Properties predicted by machine learning (not first-principles results):

Task: estimate the ML-r2SCAN+rVV10 with HSE06 band edges result for an As_Se center in ordered MgTe₀.₅Se₀.₅ [I-42d, No. 122] (remark: further charges may be stable).
Answer: transition level below conduction band (0/-1) 2.13 eV

Task: estimate the ML-r2SCAN+rVV10 with HSE06 band edges result for a Mn_Te center in BiGaTe [Cm, No. 8] (remark: further charges may be stable).
Answer: transition level below conduction band (0/-1) 0.97 eV

Q: What does ML-r2SCAN+rVV10 with HSE06 band edges give for N on Te's site in CsNaTe [P4/nmm] (remark: further charges may be stable)?
A: The transition level below conduction band (0/-1) is 0.47 eV.

Q: What does ML-DFT-HSE06 give for a Si_P center in Ba₃SnP₃ [P2₁/c, No. 14] (remark: further charges may be stable)?
A: The transition level below conduction band (0/-1) is 0.90 eV.

Task: estimate the ML-DD-RSH-CAM result for a Hᵢ center in copper(I) thiocyanate (CuSCN) [R3m, No. 160] (remark: further charges may be stable).
Answer: transition level below conduction band (0/-1) 2.72 eV

Q: What does ML-r2SCAN with HSE06 band edges give for N on O's site in CuRhP2O7 [P21] (remark: further charges may be stable)?
A: The transition level below conduction band (0/-1) is 1.39 eV.

Q: What does ML-DD-RSH-CAM give for a V_As center in MgSiAsP [I2₁2₁2₁, No. 24] (remark: further charges may be stable)?
A: The transition level below conduction band (0/-1) is 0.72 eV.

Task: estimate the ML-r2SCAN with HSE06 band edges result for Ca vacancy in CaGeP2 [I-42d] (remark: further charges may be stable).
Answer: transition level below conduction band (0/-1) 1.70 eV

Task: estimate the ML-r2SCAN+rVV10 with HSE06 band edges result for a Pb_Bi center in BiCuO₂ [P2₁/m, No. 11] (remark: further charges may be stable).
Answer: transition level below conduction band (0/-1) 1.57 eV

Task: estimate the ML-r2SCAN with HSE06 band edges result for an As_Si center in silicon carbide (SiC) [P3m1, No. 156] (remark: further charges may be stable).
Answer: transition level below conduction band (0/-1) 0.01 eV

Q: What does ML-r2SCAN with HSE06 band edges give for a Nᵢ center in SnBe₂N₂ [I4/mcm, No. 140] (remark: further charges may be stable)?
A: The transition level below conduction band (0/-1) is 0.65 eV.

Task: estimate the ML-DFT-HSE06 result for a Teᵢ center in Cu₃NbTe₄ [P-43m, No. 215] (remark: further charges may be stable).
Answer: transition level below conduction band (0/-1) 0.28 eV

Q: What does ML-r2SCAN with HSE06 band edges give for an In_W center in LiInW₃O₈ [P3m1, No. 156] (remark: further charges may be stable)?
A: The transition level below conduction band (0/-1) is 0.92 eV.

Q: What does ML-r2SCAN with HSE06 band edges give for a N_O center in hafnium oxide (HfO₂) [Pbca, No. 61] (remark: further charges may be stable)?
A: The transition level below conduction band (0/-1) is 3.59 eV.

Q: What does ML-DFT-HSE06 give for S on Gd's site in Li3GdS3 [P-31m] (remark: further charges may be stable)?
A: The transition level below conduction band (0/-1) is 2.12 eV.

Task: estimate the ML-r2SCAN+rVV10 with HSE06 band edges result for a P_S center in hafnium trisulfide (HfS₃) [Cmcm, No. 63] (remark: further charges may be stable).
Answer: transition level below conduction band (0/-1) 0.61 eV